Formula & Functional & Remark & n-type SBH [eV] \\
\hline
tetragonal Nb$_{3}$Si(100) deposited on tetragonal thorium oxysulfide (001), lattice match 2 & ML-r²SCAN+rVV10 with HSE06 band edges & this method failed a lab check & -0.2 \\